Machine-learning estimates, not calculations

monoclinic HfO2 [P21/c], Y-Li pair (Y_Hf–Li_i) | surrogate hybrid DFT (HSE06) | binding energy (Y_Hf (q = 0) + Li_i (q = +1) ⇌ (Y_Hf-Li_i) (q = +1), energy released on pairing) 0.13 eV
corundum (Al2O3), Ga-Li pair (Ga_Al–Li_Al) | estimated hybrid DFT (HSE06) | binding energy (Fermi energy at the conduction band edge, energy released on pairing) -1.17 eV
HfZrO4 (hafnium zirconium oxide) [Pc], Be-Re pair (Be_Hf–Re_Hf), modeled as an ordered alloy | ML-estimated hybrid DFT (HSE06) | binding energy (neutral defects, energy released on pairing) 4.88 eV
diamond cubic Si [Fd-3m], complex of a substitutional Te atom and the vanadium interstitial | ML-hybrid DFT (HSE06) | binding energy (neutral defects, energy released on pairing) 0.98 eV
zincblende GaAs, B-Ti pair (B_Ga–Ti_Ga) | ML-predicted hybrid DFT (HSE06) | binding energy (Fermi energy at the valence band edge, energy released on pairing) -0.03 eV
c-In2O3, vacancy-F pair (V_O–F_i) | estimated hybrid DFT (HSE06) | binding energy (Fermi energy at mid-gap, energy released on pairing) 1.51 eV
InGaZnO4 [P2/m], Ga on Zn's site next to K on Zn's site, an ordered alloy | ML-estimated hybrid DFT (HSE06) | binding energy (Ga_Zn (q = +1) + K_Zn (q = 0) ⇌ (Ga_Zn-K_Zn) (q = +1), energy released on pairing) 0.2 eV
wurtzite AlN, As-Hf pair (As_N–Hf_Al) | ML-predicted hybrid DFT (HSE06) | binding energy (As_N (q = 0) + Hf_Al (q = +1) ⇌ (As_N-Hf_Al) (q = +1), energy released on pairing) 0.06 eV